# Values estimated by a neural network (not calculations)

crystal & space group & method & modulus of hydrostatic compression [GPa] \\
\hline
Al$_{4}$Co$_{5}$Mo$_{3}$Ir$_{8}$ & P6$_{3}$ & ML-r2SCAN meta-GGA & 255 \\